A fitted model's guesses for known or invented materials (not simulated directly):

ML-r²SCAN run on PdNi6Cu (space group P4/mmm, no. 123) finished: log moment slope with log volume = 0.93